Neural-network predictions for real and hypothetical materials (not simulated directly)

formula & space group & system & theory & remark & transition level ε(+/0) measured from the VBM [eV] \\
\hline
Ca$_{2}$HfO$_{4}$ & Pbam & S at the O position ($\mathrm{S_{O}}$) & ML-r2SCAN with HSE06 band edges & further charges may be stable & 1.1 \\
CaBe$_{2}$S$_{3}$ & Cc & Be-on-Ca antisite defect ($\mathrm{Be_{Ca}}$) & ML-r2SCAN with HSE06 band edges & further charges may be stable & 0.5 \\
cadmium metavanadate (CdV$_{2}$O$_{6}$) & C2/m & F at the O position ($\mathrm{F_{O}}$) & ML-r2SCAN with HSE06 band edges & further charges may be stable & 2.2 \\
Ge$_{7}$Si$_{25}$ & P1 & Ni at the Ge position ($\mathrm{Ni_{Ge}}$) & ML-HSE06 & further charges may be stable & 0.0 \\
trigermanium tetranitride (Ge$_{3}$N$_{4}$) & Fd$\bar{3}$m & C at the N position ($\mathrm{C_{N}}$) & ML-HSE06 & further charges may be stable & 0.8 \\
RuMo$_{2}$Se$_{4}$ & P$\bar{1}$ & Sb at the Se position ($\mathrm{Sb_{Se}}$) & ML-r2SCAN with HSE06 band edges & further charges may be stable & 0.1 \\
ordered Cd$_{0.5}$Zn$_{0.5}$Te & P3m1 & In at the Cd position ($\mathrm{In_{Cd}}$) & ML-HSE06 & further charges may be stable & 1.7 \\
LaMg$_{3}$Bi$_{3}$ & R$\bar{3}$ & Ir at the La position ($\mathrm{Ir_{La}}$) & ML-DD-RSH-CAM & further charges may be stable & 0.0 \\
burnt lime (CaO) & Fm$\bar{3}$m & N at the O position ($\mathrm{N_{O}}$) & ML-r2SCAN with HSE06 band edges & further charges may be stable & 1.1 \\
HgZn2Se3 & Cmc21 & Mn on Zn's site & ML-r2SCAN+rVV10 with HSE06 band edges & further charges may be stable & 0.1 \\
CsTlSeO$_{4}$ & C2 & Sr at the Cs position ($\mathrm{Sr_{Cs}}$) & ML-r2SCAN with HSE06 band edges & further charges may be stable & 3.4 \\
Ba$_{2}$Bi$_{2}$O$_{7}$ & Imma & Cl at the O position ($\mathrm{Cl_{O}}$) & ML-r2SCAN with HSE06 band edges & further charges may be stable & 1.4 \\
Cu2HgSnS4 & I-42m & P on Sn's site & ML-r2SCAN with HSE06 band edges & further charges may be stable & 0.7 \\
Mg2CdTe3 & Cc & Cd on Te's site & ML-r2SCAN+rVV10 with HSE06 band edges & further charges may be stable & 1.4 \\
takedaite (tricalcium borate) & - & Ga at the B position ($\mathrm{Ga_{B}}$) & ML-r2SCAN with HSE06 band edges & further charges may be stable & 1.2 \\
Cu$_{2}$HgSiTe$_{3}$Se & Cm & Ni at the Cu position ($\mathrm{Ni_{Cu}}$) & ML-HSE06 & further charges may be stable & 0.3 \\
aluminium trifluoride (AlF$_{3}$) & Cmcm & O at the F position ($\mathrm{O_{F}}$) & ML-HSE06 & further charges may be stable & 2.0 \\
Er$_{2}$MoO$_{6}$ & P2$_{1}$2$_{1}$2$_{1}$ & Mo-on-Er antisite defect ($\mathrm{Mo_{Er}}$) & ML-r2SCAN with HSE06 band edges & further charges may be stable; 4f levels left out & 3.3 \\
FeSbS & P21/c & Cl on S's site & ML-r2SCAN with HSE06 band edges & further charges may be stable & 0.7 \\
CsAgO & I4/mmm & N at the O position ($\mathrm{N_{O}}$) & ML-r2SCAN+rVV10 with HSE06 band edges & further charges may be stable & 0.5 \\
Mg4Te3S & Pmn21 & Ag on Mg's site & ML-HSE06 & further charges may be stable & 0.2 \\
Hg$_{4}$BeTe$_{5}$ & I$\bar{4}$ & H at an interstitial site ($\mathrm{H_{i}}$) & ML-HSE06 & further charges may be stable & 0.7 \\
As2S9 & I213 & Zr on S's site & ML-r2SCAN with HSE06 band edges & further charges may be stable & 1.4 \\
Sr(SCO)$_{2}$ & C2/c & S-on-O antisite defect ($\mathrm{S_{O}}$) & ML-HSE06 & further charges may be stable & 0.4 \\
MgIn2SnSb4 & I-4 & Sn on In's site & ML-HSE06 & further charges may be stable & 0.7 \\
Zn$_{2}$SnS$_{4}$ & Imma & Al at the Zn position ($\mathrm{Al_{Zn}}$) & ML-r2SCAN with HSE06 band edges & further charges may be stable & 1.4 \\
MgBa5O6 & C2/m & F on O's site & ML-r2SCAN with HSE06 band edges & further charges may be stable & 3.5 \\
Li$_{2}$SrPbO$_{4}$ & I$\bar{4}$2m & Pb vacancy ($\mathrm{V_{Pb}}$) & ML-HSE06 & further charges may be stable & 2.0 \\
Cs$_{4}$Bi$_{2}$O$_{5}$ & C2/c & C at the Cs position ($\mathrm{C_{Cs}}$) & ML-HSE06 & further charges may be stable & 2.6 \\
Ti$_{2}$Ir$_{2}$BiAs & Pm & Se at the As position ($\mathrm{Se_{As}}$) & ML-r2SCAN with HSE06 band edges & further charges may be stable & 1.2 \\
Ag$_{8}$MoS$_{6}$ & Pna2$_{1}$ & Cl at the S position ($\mathrm{Cl_{S}}$) & ML-HSE06 & further charges may be stable & 1.0 \\
Bi$_{2}$Sn$_{4}$O$_{11}$ & C2/c & H at an interstitial site ($\mathrm{H_{i}}$) & ML-HSE06 & further charges may be stable & 3.5 \\